Machine-learning estimates, not calculations

Formula & Theory & Separation work [J/m2] \\
\hline
Fm-3m Al(100) on Pm-3n Nb3Sn(100) & estimated r2SCAN+rVV10 & 3.38 \\
cadmium (10-10) on an iron monostannide (0001) substrate & estimated r2SCAN+rVV10 & 1.86 \\